Every entry in this file is a machine-learned estimate of what the listed functional would return, not a calculated or measured result. Some random noise has been added.

Within the ML-estimated hybrid DFT (HSE06) approximation, the binding energy (positive if they attract) (between neutral defects) for the Ag–B complex (Ag$_\text{i}$–B$_\text{i}$) in silicon takes the value about 1.2 eV.
For the Cu–H complex (Cu<sub>i</sub>–H<sub>Ge</sub>) in zinc blende SiGe (an ordered alloy), the binding energy (positive if they attract) (between neutral defects) expected from ML-estimated hybrid DFT (HSE06) is 2.43 eV.
At the ML-estimated hybrid DFT (HSE06) level, the binding energy of the complex (isolated defects minus complex) for neutral pair from neutral constituents for the Ni_i-Pd_Ge complex in Ge is 1.4 eV.
Using ML-estimated hybrid DFT (HSE06), we find that the association energy (neutral defects, positive means attraction) for F on Ge's site next to interstitial Ru in zinc-blende SiGe (F-43m, an ordered alloy) is about 2.47 eV.
The table lists the ML-estimated hybrid DFT (HSE06) E_b (energy cost of separating the pair) for neutral defects for a complex of Li at the Si position and a Zr interstitial defect in zincblende SiGe (ordered alloy) as 2.4 eV.
With exchange and correlation described by ML-estimated hybrid DFT (HSE06), the E_bind (neutral pair from neutral constituents, positive means attraction) for a complex of Ni on the Si site and a Mn interstitial in zinc-blende SiGe (an ordered alloy) is 2.0 eV.
The association energy for neutral pair from neutral constituents (positive = bound) that ML-estimated hybrid DFT (HSE06) assigns to a pair made of Pd at the Si position and vanadium at the Si position in zincblende Si₀.₅Ge₀.₅ (ordered alloy) is 1.0 eV.
For a system consisting of Hf on Ge's site next to Ru on Ge's site in diamond-cubic Ge (Fd-3m), the ML-estimated hybrid DFT (HSE06) binding energy (positive = bound) for neutral pair from neutral constituents is 1.01 eV.
For a system consisting of an extra S atom between lattice sites held at the SnV complex in diamond cubic Si (Fd-3m) (remark: all defects neutral), the ML-estimated hybrid DFT (HSE06) interstitial-to-cluster binding energy is about 4.6 eV.
Based on ML-estimated hybrid DFT (HSE06), the trap binding energy (last interstitial only, all species neutral, positive if trapped) for the defect in diamond cubic Si made by adding an extra Zn atom between lattice sites to a cluster of four Bi substituted next to a vacancy is estimated at 1.6 eV.
Here the Eb for neutral pair from neutral constituents (positive = bound) for Mn on Si's site next to Y on Si's site in diamond cubic Si (Fd-3m) is given by ML-estimated hybrid DFT (HSE06) as 2.3 eV.
The ML-estimated hybrid DFT (HSE06) result for the binding energy of the complex (energy cost of separating the pair) for neutral defects of the rhenium-ruthenium pair (Re_Si–Ru_Si) in diamond cubic Si is 1.3 eV.
